- Ba3Ni2PdS3 (No. 139): ML-DFT-r2SCAN modulus of rigidity (G) 27.8 GPa
- Ca3BiO4 (No. 47), (111) surface plane: ML-DFT-r2SCAN work function φ 2.96 eV
- Co3Rh/amorphous Al2O3: ML-DFT-r2SCAN (remark: a learned potential made the glass) unrelaxed work of adhesion 1.60 J/m2
- Hg3VO4 (No. 91): ML-r2SCAN+U modulus of rigidity (G) 16.4 GPa